Properties predicted by machine learning for known or invented materials

## Cs$_{2}$LiPS$_{4}$ [Fddd]
ML-r2SCAN+rVV10 results
effective mass of electrons: 1.03 m₀